Rough figures, taken from calculations and perturbed at random

According to approximate HSE06, a vacancy left by a missing Ga atom directly beside a single Zn atom replacing Ga in zinc-blende GaSb (remark: the host may rearrange around Zn_Ga–v_Ga(0)) has a transition level for 0/-2 relative to the VBM of 0.73 eV.
According to approximate HSE06, Mg substituting for Zr next to Si substituting for Zr in monoclinic ZrO2 (P21/c) (remark: some electrons of Mg_Zr–Si_Zr(-3) may be the host's own) has a binding energy (positive if they attract) (Mg_Zr(-2) + Si_Zr(-1) → Mg_Zr–Si_Zr(-3)) of 0.16 eV.
At the approximate HSE06 level, the nearest-neighbour configuration of an interstitial H atom and the Ge_La substitutional defect in hexagonal La2O3 (P-3m1) (remark: the host may rearrange around Ge_La–H_i(0); the host may rearrange around Ge_La–H_i(-2)) shows a thermodynamic 0/-2 level above the valence band of 3.68 eV.
According to approximate r2SCAN, migration of interstitial Pd in HfZrO4 (Pc) (ordered ferroelectric, charge +2) has a migration energy (along [1 0 0]) of 2.01 eV.